Surrogate-model predictions

Formula  Method  Work of separation [J/m^2]
Fm-3m Ir(111) on I4/mmm TaNi2(110)  surrogate r2SCAN+rVV10  5.5